Estimates, from a fitted model

# ML-estimated formation energy [eV/atom]; ML-estimated compression modulus [GPa]; ML-estimated average atomic volume [Å³ per atom]; ML-estimated isotropic shear modulus [GPa]; ML-estimated thermal conductivity [W/(m K)]
K2Ga2Sb2O7 = -1.93, 40.7, 17.59, 18.6, 1.8
Ce3Si2O8Cl (C2/c) = -3.55, 118, 14.26, 55, 2.6
rubidium titanium hydride Rb2TiH6 = -0.33, 21.6, 14.78, 13.3, 2.3